A fitted model's guesses for possibly hypothetical materials (not calculations)

ML-r²SCAN+U run on RbCr3F9 [Amm2] finished: magnetisation = 0.659 T
ML-DFT-r2SCAN run on intermetallic Cs2CoBi3 [Cmcm] finished: magnetisation = 0.000 T
ML-r²SCAN+rVV10 run on Cl4 Eu1 F20 Mg3 Mn2 Ni2 [P4mm] finished: magnetisation = 0.191 T
ML-DFT-r2SCAN run on intermetallic ZrVSn [I4/mmm] finished: magnetisation = 0.000 T
ML-DFT-r2SCAN run on Co3 Mn1 Pt3 Sb1 [Fmm2] finished: magnetisation = 0.987 T
ML-r²SCAN+U run on Sn3V(NbO4)4 [Pm] finished: magnetisation = 0.023 T
ML-DFT-r2SCAN run on Ca2CrNbN4 (calcium chromium niobium nitride) [P2/m] finished: magnetisation = 0.001 T
ML-DFT-r2SCAN run on Fe4GaC2 [Cmcm] finished: magnetisation = 0.272 T